Machine-learning estimates, not calculations

Calculations on the (Zn_{Be}–Cu_{i}) defect complex in bromellite (BeO) with surrogate HSE (remark: shallow levels aren't counted) yield an Ec − ε(+1/+2) of 6.76 eV.
Calculations on As migration by the vacancy mechanism in ZrO2 (P42/nmc) (tetragonal, on O's site, paired with a vacancy of O, charge +1) with ML-r²SCAN yield a migration barrier of 2.08 eV.
Calculations on Re on Si's site next to Sb on Zr's site in ZrSiO4 (I41/amd) with ML-predicted HSE (remark: shallow levels aren't counted) yield an ε(+3/+4) − Ev of 1.87 eV.
Calculations on the (As_{Hf}–Te_{O}) defect complex in HfO2 (Pca21, no. 29) with ML-predicted HSE (remark: shallow levels aren't counted) yield an ε(+5/+7) − Ev of 0.41 eV.
Calculations on the (Li_{Al}–Mn_{Al}) defect complex in sapphire (Al2O3) with estimated HSE yield a pairing energy (positive if bound) for Fermi energy at mid-gap of -0.26 eV.
With ML-estimated HSE, we obtain for interstitial H next to interstitial Na in α-quartz SiO2 (P3221) a pairing energy (positive if bound) for Fermi energy at mid-gap of -0.71 eV.
With estimated HSE, we obtain for the (Ge_{Ga}–Be_{i}) defect complex in wurtzite GaN (P63mc, no. 186) (remark: shallow levels aren't counted) an ε(+1/+3) − Ev of 2.68 eV.
With surrogate HSE, we obtain for the (As_{Si}–Mg_{Si}) defect complex in 4H-SiC a pairing energy (positive if bound) for As_{Si} (q = +1) + Mg_{Si} (q = -2) → (As_{Si}–Mg_{Si}) (q = -1) of 0.9 eV.
With estimated HSE, we obtain for the (Sn_{Al}–V_{N}) defect complex in wurtzite AlN a pairing energy (positive if bound) for Fermi energy at the valence band edge of -1.28 eV.
With ML-predicted HSE, we obtain for Sc on Mo's site next to Ti on Mo's site in 2H-MoS2 (P63/mmc) a pairing energy (positive if bound) for Sc_{Mo} (q = -2) + Ti_{Mo} (q = -1) → (Sc_{Mo}–Ti_{Mo}) (q = -3) of -0.63 eV.
Calculations on the (Au_{C}–Sc_{C}) defect complex in C (Fd-3m, no. 227) with ML-predicted HSE (remark: shallow levels aren't counted) yield an ε(-1/0) − Ev of 2.75 eV.
With ML-estimated HSE, we obtain for Al on Hf's site next to Na on Hf's site in HfZrO4 (Pc) (an ordered alloy) (remark: shallow levels aren't counted) an ε(-4/-2) − Ev of 2.04 eV.
Calculations on Cd-vacancy-assisted migration of Cd-site Re in CdTe (F-43m, no. 216) (zinc-blende, 3+ charge state) with ML-predicted r²SCAN yield a migration barrier of 2.1 eV.
Calculations on Ba migration by the interstitial mechanism in GaAs (F-43m) (zinc-blende, charge +2) with ML-HSE yield a migration barrier of 1.41 eV.
Calculations on the (Pd_{Si}–N_{i}) defect complex in c-Si with surrogate HSE (remark: shallow levels aren't counted) yield an ε(0/+1) − Ev of 0.38 eV.
Calculations on Ca on Al's site next to interstitial Cl in rhombohedral LaAlO3 (R-3c) with ML-predicted HSE yield a pairing energy (positive if bound) for Ca_{Al} (q = +1) + Cl_{i} (q = +1) → (Ca_{Al}–Cl_{i}) (q = +2) of 0.84 eV.
With surrogate HSE, we obtain for the (La_{Si}–O_{i}) defect complex in beta-Si3N4 a pairing energy (positive if bound) for La_{Si} (q = +1) + O_{i} (q = 0) → (La_{Si}–O_{i}) (q = +1) of 1.52 eV.
Calculations on the (Li_{Ti}–Nb_{Ti}) defect complex in rutile (TiO2) with ML-HSE yield a pairing energy (positive if bound) for Li_{Ti} (q = -1) + Nb_{Ti} (q = +1) + h⁺ → (Li_{Ti}–Nb_{Ti}) (q = +1) of 0.25 eV.
Calculations on Sn-vacancy-assisted migration of Sn-site Y in SnO2 (P42/mnm, no. 136) (rutile, 5- charge state) with estimated HSE yield a migration barrier of 2.74 eV.
Calculations on Y diffusing interstitially in In2O3 (Ia-3, no. 206) (bixbyite, 3+ charge state) with estimated HSE yield a migration barrier of 1.48 eV.
With estimated HSE, we obtain for the (C_{La}–Zn_{La}) defect complex in hexagonal La2O3 a pairing energy (positive if bound) for neutral pair from neutral constituents of 4.65 eV.
Calculations on the (Al_{Ge}–N_{i}) defect complex in diamond-cubic Ge with ML-HSE (remark: shallow levels aren't counted) yield an Ec − ε(-1/0) of 0.03 eV.
With estimated r²SCAN, we obtain for Ga-vacancy-assisted migration of Ga-site B in GaP (F-43m, no. 216) (zinc-blende, 3- charge state) a migration barrier of 2.36 eV.